tin (P6_3/mmc), single tellurium impurity atom
functional: ML-r²SCAN
heat of solution from its element: 0.03 eV

ZnGaF5 (P21/c), (001) surface, from the bulk band edges
functional: ML-HSE
ionization potential: 11.28 eV

HfRh in contact with ZnO(000-1)
functional: ML-r2SCAN with HSE06 band edges
remark: this method failed a lab check
electron barrier: -0.02 eV

C5H6OS (P2_12_12_1)
functional: ML-r2SCAN+rVV10
hole mass: 6.0 m_e

SnNaP (R-3m)
functional: ML-r2SCAN+rVV10
mean electron effective mass: 0.31 electron masses

Ca2ThO4 (Fddd)
functional: ML-r²SCAN
bulk modulus: 107 GPa

NbO2I (Cm)
functional: ML-r2SCAN+rVV10
estimated band gap: 0.94 eV

interface of AlSb with AlSb grown on GaAs(001)
functional: ML-HSE06+SOC
remark: this method failed a lab check
electron barrier from the first layer into the second: 0.01 eV

Sn5Ag2Th (R-3m)
functional: ML-r²SCAN
plasma frequency: 4.76 eV

MgO-SiO2-Al2O3 glass (molar ratio 55.7:30.7:13.6)
functional: ML-r²SCAN
remark: a learned potential made the glass
formation energy: -2.97 eV/atom

monolayer SnS on TiTe2
functional: ML-r2SCAN+rVV10
unrelaxed work of separation: 0.33 J/m²

Y7HfP4N4 (Cm)
functional: ML-r²SCAN
estimated band gap: 0.00 eV

film of Pmn2_1 Cu2MgSiS4(010) on F-43m InP(110)
functional: ML-r2SCAN+rVV10 with HSE06 band edges
valence offset (film less substrate): -0.35 eV

Ta2O5-La2O3 glass (molar ratio 73:27)
functional: ML-r2SCAN+rVV10
remark: a learned potential made the glass
Young's modulus: 86 GPa

Cr2GaYbO6 (P2_1/c), at 300 K
functional: ML-r2SCAN+U
isotopically pure lattice thermal conductivity: 7.8 W/(m K)

Pnma CuSbS2(100)/I-4 ZnIn2Se4(001) interface, lattice match 2
functional: ML-r2SCAN+rVV10
remark: this method failed a lab check
work of separation: 0.65 J/m²

interface of Hg0.625Cd0.375S with In0.125Al0.75Ga0.125As0.875P0.125 grown on InP(001)
functional: ML-HSE06+SOC
remark: this method failed a lab check
hole barrier from the first layer into the second: -0.53 eV

SrY2Al5 (I4/mmm)
functional: ML-r²SCAN
estimated band gap: 0.00 eV

Ni(001) on LaScO3(010) (orthorhombic perovskite structure)
functional: ML-r2SCAN+rVV10 with HSE06 band edges
electron barrier: 3.09 eV

Pt3P4 (Pca21), at 300 K
functional: ML-r²SCAN
isotopically pure lattice thermal conductivity: 41 W/(m K)

In6Rb2Cs (Imma)
functional: ML-r2SCAN, quasi-harmonic to first order
mean linear thermal expansion at 300 K by r2SCAN: 25.7 10⁻⁶/K

amorphous Si15Sb6Se49Te30
functional: ML-r2SCAN+D3
remark: a learned potential made the glass
estimated gap without tail states: 1.37 eV

AlTaZrS3O3 (Pbcm), Cl-on-O substitution (ClO), in the growth that favours it most
functional: ML-r2SCAN with HSE06 band edges
remark: further charges may be stable
formation energy with Fermi level in mid gap: 1.26 eV

crystalline PtTa on amorphous HfO2 with 4.5 O/nm² between them
functional: ML-r²SCAN
remark: a learned potential made the glass; this method failed a lab check
effective work function: 4.57 eV

stack with a mixed oxide of magnesium (75%) and europium (25%) between amorphous SiO2 and amorphous HfO2
functional: ML-r²SCAN
remark: a learned potential made the glass; this method failed a lab check; the HfO2 is largely crystalline
threshold shift: -0.367 V

C13H15NO5 (P-1)
functional: ML-r2SCAN+rVV10
mean electron effective mass: 7.5 electron masses

stack with a mixed oxide of protactinium (75%) and boron (25%) between amorphous SiO2 and amorphous HfO2
functional: ML-r²SCAN
remark: a learned potential made the glass; this method failed a lab check; the HfO2 is largely crystalline
threshold shift: -0.235 V

Ti3ZrO8 (P1)
functional: ML-r²SCAN
mean linear thermal expansion at 300 K: 7.3 ppm/K

AlTc3Ir2W (221) (P4/mmm)
functional: ML-r²SCAN
surface energy: 2.89 J/m²

TiPtO4 (112) (I4_1/a), from the bulk band edges
functional: ML-HSE
ionization potential: 7.62 eV

1L WSe2 contacted by Sc(0001)
functional: ML-r2SCAN+rVV10 with HSE06 band edges
remark: this method failed a lab check
electron barrier: 0.69 eV

LiB24N24 (P2/m)
functional: ML-GGA-PBEsol
shear modulus: 98 GPa